# Properties predicted by machine learning for materials that may not exist (not first-principles results)

According to ML-r2SCAN+U, MgPtF6 in R-3, no. 148 (temperature: 300 K) has a frequency below which phonons contribute 50% of κL of 59 cm^-1.
According to ML-r2SCAN+rVV10, MnMo7S16 in P-6m2, no. 187 has a volume per atom of 18 A^3/atom.
At the ML-r2SCAN+rVV10 level, AlAsS4 in P222, no. 16 shows a frequency of the highest longitudinal optical (LO) mode at the Γ point of 519 cm^-1.
According to ML-r2SCAN+U, PdV4O10 in P-3m1, no. 164 has a single-crystal elastic constant C12 of 99 GPa.
According to ML-r2SCAN, CrMnB2 in P2_1/m, no. 11 has an A^U of 0.14.
According to ML-r2SCAN, La5MnGa3O14 in P2_1/c, no. 14 has an elastic modulus of 218 GPa.
According to ML-r2SCAN, SrZr3V21Au5 in P4mm, no. 99 (remark: probably metallic, and in good metals electrons carry most of the heat) has a lower limit of lattice thermal conductivity of 0.8 W/(m K).
At the ML-r2SCAN + SOC level, Li3AlMo2O6(VO4)2 in P-1 shows a conduction-band spin splitting of 0 meV.
At the ML-r2SCAN level, CrPt8 in P2/m, no. 10 shows an E_coh with spin-orbit coupling of 5.1 eV atom⁻¹.
According to ML-HSE06, a C(As) center in In3AlAs4 in P-43m, no. 215 (remark: further charges may be stable) has an E_CBM - E(0/-) of 1.0 eV.
At the ML-r2SCAN+U level, Ca3UO6 in P21/c shows a predicted minimum direct band gap of 2.7 eV.
According to ML-r2SCAN, GdIrSi in Pnma, no. 62 has a single-crystal elastic constant C12 of 89 GPa.
According to ML-r2SCAN, MgAu4Ga4 in I4/mmm, no. 139 has an intensity reflection coefficient at 450 nm of 77 %.
According to ML-r2SCAN, Hf3PdAl3Sn2 in P-62m has a density of 9 g cm⁻³.
At the ML-r2SCAN+U level, CsCuV2Si4O12 in C2/m, no. 12 shows an elastic modulus of 84 GPa.
At the ML-r2SCAN level, LaAgCaAs2 in P3m1, no. 156 shows an Eg (r2SCAN, no SOC) of 0.8 eV.
At the ML-r2SCAN+rVV10 level, the CoAl(110)/LiTaO3(10−10) (lithium niobate structure) interface (remark: this method failed a lab check) shows a contact angle (CA) of 124 degrees.
At the ML-r2SCAN + SOC level, AlAsTe in R-3m, no. 166 shows a SOC-induced valence-band spin splitting of 0.0 meV.
At the ML-r2SCAN level, Y4Ni3Pt in Pmm2, no. 25 shows a plasma frequency along the direction where it is lowest of 2.7 eV.
According to ML-r2SCAN, V2Ti3Co8In3 in P-3m1 has a density of 8.2 g cm⁻³.
According to ML-r2SCAN + SOC, NaZn2InSe4 in C2/m, no. 12 has a r²SCAN bandgap including SOC of 1.1 eV.
According to ML-r2SCAN, Y2Ir2GeAl in P-6m2, no. 187 has a single-crystal elastic constant C44 of 35 GPa.
At the ML-r2SCAN level, K5Na5Hf4F26 in P2_1/c, no. 14 shows a phonon free energy Fph(1000 K) of -321 meV/atom.
At the ML-r2SCAN level, ScAu in Pm-3m, no. 221 (remark: probably metallic, and in good metals electrons carry most of the heat) shows a lower limit of lattice thermal conductivity of 0.62 W/(m K).
At the ML-r2SCAN level, Zn5RhIn2 in Pbam shows a bulk resistivity × electron mean free path of 13 ×10⁻¹⁶ Ω m².
At the ML-r2SCAN level, Mg2HgCdS4 in P-42m shows an energy spacing of the two uppermost valence bands of 0.00 eV.
According to ML-r2SCAN, Ca3Ni4Ge4 in Immm, no. 71 has a fraction of incident sunlight absorbed by an opaque specimen of 41 %.
According to ML-r2SCAN+U, Cs2NaUF6 in Fm-3m, no. 225 has a density of states effective mass of holes of 44 mₑ.
According to ML-r2SCAN, MgAg3Zn in C2/c, no. 15 has an absorption cross section per unit volume of a small sphere in water from 400 to 700 nm of 21 μm²/μm³.
According to ML-r2SCAN, Y2Co2SnN in P4/nmm, no. 129 has a predicted band gap with SOC of 0.0 eV.
According to ML-r2SCAN shifted to the HSE06 gap, CaGaTaO5 in C2/c, no. 15 has a predicted optical absorption onset relative to Eg of 0.33 eV.
At the ML-r2SCAN level, LaPt2InSi in P4/nmm, no. 129 shows a Q_LSP (−ε′/ε″) at 633 nm of 0.2.